The following values are all machine-learning estimates of the named functional's results, rather than calculations or measurements. Some random noise has been added.

In the case of the Ga vacancy directly beside vanadium at an interstitial site in InGaAs2 (P-4m2), the neutral-pair binding energy from estimated HSE06 is 4.1 eV.
Note that the estimated HSE06 pair binding energy for a defect pair in monolayer MoS2 with one vanadium atom adsorbed on the sheet next to W on the Mo sublattice (remark: all defects neutral) is about 1.6 eV.
The estimated HSE06 prediction for the defect-defect binding energy of an extra Zn atom between lattice sites directly beside Sr occupying one Cu site in Cu2O (remark: all defects neutral) is 0.8 eV.
Using estimated HSE06, we find that the binding energy (energy released when two neutral defects form a neutral pair) for the first-neighbour pair formed by substitutional Sb on the O site and the Nb-on-Sn substitution in rutile SnO2 is about 0.2 eV.
For the pairing energy (isolated neutral defects minus neutral pair, positive if bound) for Cu on the Si sublattice as a nearest neighbour of the Cr interstitial in 4H-SiC, the estimated HSE06 value is about 4.6 eV.
Estimated HSE06 puts the binding energy (drop in energy from two distant neutral defects to one neutral pair) for fluorite CeO2 containing one Al atom in an interstitial position and substitutional H on the O site as nearest neighbours at 2.30 eV.
The estimated HSE06 result for the binding energy (cost of moving the two defects far apart, all species neutral) of the 1NN complex of an extra Nb atom between lattice sites with the Sc-on-Cd substitution in CdTe (F-43m) is 1.43 eV.
Note on the H_Se substitutional defect adjacent to Ru at an interstitial site in bulk 2H-WSe2: defect-pair binding energy (all species neutral, positive for attraction) with estimated HSE06 is 2.1 eV.
Within the estimated HSE06 approximation, the binding energy (neutral pair relative to its separate neutral parts, positive if bound) for a pair of adjacent defects in InGaAs2 (P-4m2) comprising Y substituting for In and an extra O atom between lattice sites takes the value 0.73 eV.
Note that the estimated HSE06 pair binding energy (neutral charge states, negative if unbound) for a defect pair in InP (F-43m) with the O interstitial next to Bi occupying one P site is about 0.1 eV.
For reference, the estimated HSE06 pair binding energy (energy of the isolated neutral defects minus that of the neutral pair) for La occupying one Si site adjacent to a single Si vacancy in zircon, ZrSiO4 is 2.3 eV.
Our estimated HSE06 estimate of the defect-defect binding energy for H on the O sublattice next to Na on the Al sublattice in Al2O3 (R-3c) (remark: all defects neutral) is 2.62 eV.
For reference, the estimated HSE06 neutral-state binding energy for Sr occupying one Cd site with the Te vacancy as its nearest neighbour in zinc-blende CdTe is 0.8 eV.
Estimated HSE06 neutral complex binding energy for the Li_i defect and an extra H atom between lattice sites in adjacent positions in the litharge-type SnO lattice: about 0.44 eV.
With exchange and correlation described by estimated HSE06, the binding energy (neutral pair relative to its separate neutral parts, positive if bound) for a defect pair in litharge-type SnO with interstitial F next to Zn at a site normally held by Sn is 1.4 eV.
[estimated HSE06] The neutral-pair binding energy (positive when the pair is more stable than its separate neutral parts) for an interstitial O atom and the P_S substitutional defect side by side in MoS2 (P63/mmc) is about 1.6 eV.
